Calculated results with some random noise added

crystal & symmetry & system & functional & remark & result \\
\hline
monoclinic ZrO2 & - & La on the Zr sublattice and a single F interstitial side by side & approximate HSE06 & La_Zr–F_i(+1) can rearrange into a lower defect; the host may rearrange around La_Zr–F_i(+1); a lower state of La_Zr–F_i(+1) may be missing; the host may rearrange around La_Zr(+2); F_i(+1) can rearrange into a lower defect; F_i can rearrange into a lower defect & binding energy with the Fermi level at the host's own trapped hole's level 2.11 eV \\
4H-SiC & P63mc & one N atom in place of a host C atom with B substituting for Si as its nearest neighbour & approximate HSE06 & - & binding energy of the complex formed via B_Si(-1) + N_C(+1) → B_Si–N_C(0) 1.33 eV \\
monoclinic HfO2 & - & nearest-neighbour pair of a single O vacancy and W at a site normally held by Hf & approximate HSE06 & - & association energy for W_Hf(0) + v_O(0) → W_Hf–v_O(0) 0.8 eV \\
diamond-cubic Ge & Fd-3m & Si on Ge's site next to interstitial F & approximate HSE06 & - & charge-neutral pair binding energy 0.42 eV \\
bulk 2H-WSe2 & - & complex of a vacancy left by a missing W atom and the Cl_Se substitutional defect at nearest-neighbour separation & approximate HSE06 & - & binding energy (positive if they attract) (Cl_Se(0) + v_W(-2) → Cl_Se–v_W(-2)) 2.03 eV \\
bixbyite In2O3 & - & complex of a Mg_In substitution and substitutional zirconium on the indium sublattice & approximate HSE06 & - & complex binding energy, Mg_In(0) + Zr_In(+1) → Mg_In–Zr_In(+1) -0.15 eV \\
wurtzite AlN & - & Li replacing an Al atom paired with Ti at an Al site & approximate HSE06 & - & binding energy (positive if they attract) (Li_Al(-1) + Ti_Al(+1) → Li_Al–Ti_Al(0)) 0.77 eV \\
sapphire (Al2O3) & - & substitutional C on the O site immediately neighbouring one Mg atom in place of a host Al atom & approximate HSE06 & - & binding energy of the pair in charge state -2 -0.9 eV \\